Formula; Functional; Remark; Work of separation [J/m²]
2L-VBr2; ML-r2SCAN+rVV10; this method failed a lab check; 0.205
2L-RbBiP2S6; ML-r2SCAN+rVV10; this method failed a lab check; 0.243
2L-Mn(OH)2; ML-r2SCAN+rVV10; this method failed a lab check; 0.568
2L-AlSiTe3; ML-r2SCAN+rVV10; this method failed a lab check; 0.246